{"formula": "SrRu(PO4)2", "sg": "P-3", "xc": "ML-r2SCAN+U", "remark": "without LO-TO splitting", "top zone-centre optical mode [cm⁻¹]": 1154}
{"formula": "Pt13Te15", "sg": "R3m", "xc": "ML-r2SCAN", "plasma frequency ωp [eV]": 2.85}
{"formula": "C28H26O2Mo8S16", "sg": "P-1, no. 2", "xc": "ML-HSE06+D3", "ΔHf [eV per atom]": -0.21}
{"formula": "Ba3Sr", "sg": "P-6m2, no. 187", "xc": "ML-r2SCAN", "ΔHf [eV per atom]": 0.01}
{"formula": "AgRhSe", "sg": "R-3, no. 148", "xc": "ML-r2SCAN", "ΔHf [eV per atom]": -0.19}
{"formula": "TbBi2O4Br", "sg": "P4/mmm, no. 123", "case": "(102) surface plane, from the bulk band edges", "xc": "ML-r2SCAN", "remark": "4f levels left out", "ionization potential [eV]": 5.95}
{"formula": "SnO(001)/Cu(001) interface", "xc": "ML-r2SCAN+rVV10", "remark": "this method failed a lab check", "work of separation [J m⁻²]": 1.26}
{"formula": "interface between crystalline Ta3NbC4 and a-ZrO2", "xc": "ML-r2SCAN", "remark": "a learned potential made the glass", "work of separation W_sep without relaxation [J m⁻²]": 2.01}
{"formula": "CuAuIn", "sg": "Imma, no. 74", "xc": "ML-r2SCAN", "room-temperature resistivity [μΩ·cm]": 10.4}
{"formula": "GaAs0.5Sb0.5/AlAs0.5Sb0.5 on GaAs(110)", "xc": "ML-HSE06 with spin–orbit coupling", "remark": "this method failed a lab check", "CBO (AlAs0.5Sb0.5 relative to GaAs0.5Sb0.5) [eV]": -0.18}
{"formula": "a-SiO2/a-HfO2 (oxide layer: 50% Lu + 50% Mo)", "xc": "ML-r2SCAN", "remark": "a learned potential made the glass; this method failed a lab check; the HfO2 is largely crystalline", "threshold voltage shift [V]": -0.119}
{"formula": "Al", "case": "dilute Mn impurity", "xc": "ML-r2SCAN", "heat of solution with respect to the pure elemental solute [eV]": -0.61}